None of the values below was calculated or measured; each is a machine-learned estimate of what the named method would yield. Some random noise has been added.

Within ML-estimated r2SCAN+rVV10, the relaxed film-substrate work of separation for a film of Zn(0001) on Ti-ended Ti5Si3(10-11) (Mn5Si3 structure) with 13.9 N atoms per square nanometre at the interface (remark: this method has passed no lab check, and failed one on pairs that react) comes to 0.5 J/m2.
The value we adopt for the ML-estimated HSE06 incremental binding energy (separate cluster and interstitial minus the combined complex, all neutral) of the defect in Ge (Fd-3m) made by adding the Ti interstitial to the dopant-decorated vacancy P4V is 3.0 eV.
For the Nb_i defect at the interface of Ir (fcc) on SiGe(110) (remark: an idealized interface), the interface segregation energy (lowest-energy interface site minus semiconductor bulk site) expected from ML-estimated r2SCAN is -2.4 eV.
The entry for Cr(110) in contact with sinoite-type Si2N2O(010) across an interface containing C impurities at 1.3e15 cm⁻² (remark: not checked against measurements) records the ML-estimated r2SCAN interfacial work of separation as 1.14 J/m2.
Modelling C on a host lattice site at the plane of contact between Ag (fcc) and Ge(001) (remark: an idealized interface) with ML-estimated r2SCAN, one finds that the interfacial segregation energy is 0.75 eV.
The short answer is that the ML-estimated r2SCAN+rVV10 work of adhesion (energy per area to part the interface into relaxed surfaces, leaving the impurity where the energy is lower) for the interface between Pd(111) and rhombohedral MoB2-type MoB2(10-14) containing S at a coverage of 1/4 ML (remark: this method has passed no lab check, and failed one on pairs that react) is about 3.0 J/m².
As for Au(111) on Si-ended La2SiO5(010) (X1 oxyorthosilicate structure) with Ti at an areal density of 8.1 nm^-2 where the two meet (remark: this method failed a lab check: a work of adhesion's change between two substrates), the relaxed work of separation with ML-estimated r2SCAN+rVV10 comes out at 2.0 J/m2.
Using ML-estimated r2SCAN, we find that the relaxed work of separation (impurity left on the energetically preferred surface) for Os(0001) on RuSi(110) (caesium chloride structure) with 3/4 ML of C trapped beneath the film (remark: not checked against measurements) is 2.74 J/m2.
Here the relaxed separation energy per unit area for In(101) on Mo-ended CuAl2-type Mo2B(001) with 5.4e14 Cr atoms per square centimetre between them (remark: not checked against measurements) is given by ML-estimated r2SCAN as 2.7 J/m².
System: the Ru(0001)/tugarinovite-type MoO2(010) junction incorporating 8.7 atoms of Cl per square nanometre (remark: not checked against measurements); functional: ML-estimated r2SCAN; relaxed work of separation (cost per unit area of detaching the film, with the impurity on the more favourable face): about 0.1 J/m2.
The table lists the ML-estimated HSE06 overall binding energy for the SeSn2V complex in silicon (remark: all defects neutral) as 4.30 eV.
The entry for a vacancy whose nearest neighbours include three Te and one S in silicon (remark: all defects neutral) records the ML-estimated HSE06 total vacancy-dopant binding energy as 10.9 eV.
In this work, the segregation energy (dopant energy at the best interface site minus that inside the semiconductor) for substitutional Bi on the Si site placed at the Y5Ge3-on-Si(001) interface (remark: an idealized interface) at the ML-estimated r2SCAN level is -1.3 eV.
Note that the ML-estimated r2SCAN relaxed separation work (lower of the values for leaving the impurity on the film or on the substrate) for the Pt(001)/delafossite-type PtCoO2(11-20) junction incorporating B at 1.09 monolayer coverage (remark: not checked against measurements) is about 2.5 J/m2.
Method: ML-estimated HSE06; property: association energy (energy released on pairing, with all species neutral); structure: one Re atom in place of a host Ge atom in the first coordination shell of Ga substituting for Si in SiGe, ordered as zinc blende (the real alloy is random); value: about -0.2 eV.
